Output of a DFT surrogate for known or invented materials (not simulated directly)

[ML-r2SCAN meta-GGA] Ir2BaGe2 in I4/mmm: lowest plasmon = 12.6 eV
[ML-r2SCAN meta-GGA] Ga2AuLi in Fm-3m: lowest plasmon = 13.1 eV
[ML-r2SCAN meta-GGA] ZnRh3Ba2Sb4 in P-4m2: lowest plasmon = 12.8 eV
[ML-r2SCAN meta-GGA] NiIn3 in P42/mnm: lowest plasmon = 12.3 eV
[ML-r2SCAN meta-GGA] Al2CuPd3 in Ibam: lowest plasmon = 16.0 eV
[ML-r2SCAN meta-GGA] Mg15Pt2Rh5Au6 in Pmmm: lowest plasmon = 13.3 eV
[ML-r2SCAN meta-GGA] Ir2Ba2Se2N in C2/m: lowest plasmon = 12.6 eV
[ML-r2SCAN meta-GGA] Ba4HfIn2AgSb6Pt14 in Amm2: lowest plasmon = 12.1 eV
[ML-r2SCAN meta-GGA] LaCu2AlMg in P4/nmm: lowest plasmon = 12.4 eV
[ML-r2SCAN meta-GGA] Zn2PdW in P4/mmm: lowest plasmon = 16.1 eV
[ML-r2SCAN meta-GGA] CdLa in Pm-3m: lowest plasmon = 10.5 eV
[ML-r2SCAN meta-GGA] Na2Zr3Ta30Si15S30 in C2/m: lowest plasmon = 21.1 eV
[ML-r2SCAN meta-GGA] Ga4TiZrSi2 in I-42m: lowest plasmon = 16.5 eV
[ML-r2SCAN meta-GGA] GaTa4AsN2 in P-6m2: lowest plasmon = 20.1 eV
[ML-r2SCAN meta-GGA] Ni9MnSi2 in I4/mcm: lowest plasmon = 18.1 eV
[ML-r2SCAN meta-GGA] SnZnSc in P6_3/mmc: lowest plasmon = 14.1 eV
[ML-r2SCAN meta-GGA] CrV3S4 in P-43m: lowest plasmon = 19.0 eV
[ML-r2SCAN meta-GGA] CuRhLa in Imma: lowest plasmon = 11.5 eV
[ML-r2SCAN+rVV10] Au2Ca5N2 in C2/m: lowest plasmon = 9.2 eV
[ML-r2SCAN meta-GGA] Zr4PdSn in Im-3: lowest plasmon = 15.5 eV
[ML-r2SCAN meta-GGA] V5MoAl2 in I4/mmm: lowest plasmon = 19.6 eV
[ML-r2SCAN meta-GGA] YPt3Si2 in C2/m: lowest plasmon = 18.3 eV
[ML-r2SCAN meta-GGA] Pt6LaAs4 in P-6m2: lowest plasmon = 16.5 eV
[ML-r2SCAN meta-GGA] Nb4Au2LaSi in P4/nmm: lowest plasmon = 14.6 eV